Estimated by a model fitted to DFT

rhombohedral CaPdF₆(011̄2)/orthorhombic BiNbO₄(100) interface; ML-estimated r2SCAN+rVV10; work of separation W_sep 0.77 J/m²
tetragonal In(001)/cubic ZnTe(110) interface; ML-estimated r2SCAN+rVV10 (remark: this method failed a lab check: work of separation); work of separation W_sep 0.48 J/m²
orthorhombic YGe₃(001)/cubic YP(100) interface; ML-estimated r2SCAN+rVV10; work of separation W_sep 1.03 J/m²
P42/mnm IrO2(100) on Pm-3m KZnF3(100); ML-estimated r2SCAN+rVV10 (remark: this method failed a lab check: work of separation); work of separation W_sep 1.13 J/m²